Machine-learning estimates, not calculations

| compound | method | remark | work of separation per unit area [J m⁻²] |
|---|---|---|---|
| trigonal SiO2(10-10) grown on orthorhombic FeP2(010) | ML-r2SCAN+rVV10 | - | 2.3 |
| P6222 NbSi2(10-10) on Fm-3m Rb2Se(110) | ML-r2SCAN+rVV10 | this method failed a lab check: work of separation | 1 |
| tetragonal TaTe4(110) grown on orthorhombic Ca3AsN(100) | ML-r2SCAN+rVV10 | this method failed a lab check: work of separation | 0.9 |
| cubic Pd(100) grown on tetragonal CuInSe2(101) | ML-r2SCAN+rVV10 | this method failed a lab check: work of separation | 2.2 |
| cubic Rb2TeCl6(111) grown on rhombohedral NiCl2(0001) | ML-r2SCAN+rVV10 | - | 0.2 |
| Pm-3m SmRh(111) on I4/mmm NbGa3(101) | ML-r2SCAN+rVV10 | - | 3.4 |
| tetragonal In(101) grown on trigonal Ni2In3(10-10) | ML-r2SCAN+rVV10 | - | 1.9 |
| hexagonal CuS(0001) grown on cubic Pt(110) | ML-r2SCAN+rVV10 | - | 2.5 |